Approximate values from a learned model for possibly hypothetical materials.

Task: estimate the ML-PBEsol+U, on the structure from r2SCAN+rVV10 result for NpSe₂V (P6₃/mmc).
Answer: electronic dielectric constant 14.0

Task: estimate the ML model of a dielectric-dependent hybrid + SOC result for SrGeO3/SrZr0.25Ti0.75O3 on BiScO3(001) (remark: this method failed a lab check).
Answer: conduction band step from SrGeO₃ to SrZr₀.₂₅Ti₀.₇₅O₃ 1.39 eV

Q: What does an ML model of the study of adsorption in HSE06 (starting from r2SCAN's structures) give for the (001) facet of IrSb₂Si₂Zr (P4̄2m)?
A: The hybrid-DFT (HSE06) adsorption energy for *H is -0.15 eV.

Q: What does an ML model of a dielectric-dependent hybrid + SOC give for the interface of YScO₃ with NaNbO₃ on Sr₀.₅Pb₀.₅SnO₃(001) (remark: this method failed a lab check)?
A: The conduction band step from YScO₃ to NaNbO₃ is -3.16 eV.

Task: estimate the ML-DFT-r2SCAN result for the (110) facet of AgAsMg (P4/nmm).
Answer: E_vac − E_F 4.12 eV

Q: What does ML-DFT-r2SCAN give for the (112̄0) facet of BNOZn (P3m1)?
A: The ionization potential is 5.73 eV.

Q: What does ML-r2SCAN+rVV10 give for BiHgPd₂ (P6̄m2)?
A: The compression modulus is 111 GPa.

Task: estimate the ML-DFT-r2SCAN result for CaPt₃Si₂ (C2/m).
Answer: formation energy -0.97 eV/atom

Task: estimate the ML-r2SCAN+rVV10 with HSE06 band edges result for Co(0001) on a HfO₂(001) (tetragonal zirconia type) substrate.
Answer: Schottky barrier height for electrons 1.94 eV

Task: estimate the ML-DFT-PBEsol result for the (110) surface of Ti2CuAu (Pmma).
Answer: specific surface energy 1.94 J m⁻²

Q: What does ML-r2SCAN and r2SCAN+rVV10 give for AsS₃Si (Cmc2₁)?
A: The low-frequency dielectric constant is 14.2.

Q: What does ML-HSE06 + SOC give for the interface of AlSb₀.₃₁₂₅As₀.₆₈₇₅ with GaP₀.₄₃₇₅As₀.₅₆₂₅ on GaP(001) (remark: this method failed a lab check)?
A: The conduction band step from AlAs₀.₆₈₇₅Sb₀.₃₁₂₅ to GaAs₀.₅₆₂₅P₀.₄₃₇₅ is 0.69 eV.

Task: estimate the ML-r2SCAN with HSE06 band edges result for Hf substituting for Yb (Hf_Yb) in O₅Yb₂Zr (Cmcm) (remark: further charges may be stable).
Answer: (+1/0) charge transition level above the VBM 3.98 eV

Task: estimate the ML-DFT-r2SCAN result for Sc₂Pt/Ge(100).
Answer: interfacial energy -0.26 J m⁻²

Task: estimate the ML-r2SCAN+rVV10 result for La₀.₅Ge₀.₁₈Sb₀.₁₆S₀.₁₆ glass (remark: a learned potential made the glass).
Answer: material density 6.03 g/cm³

Q: What does ML-r2SCAN+U+rVV10 give for F₇NiTi (Pnnm)?
A: The formation energy is -2.77 eV/atom.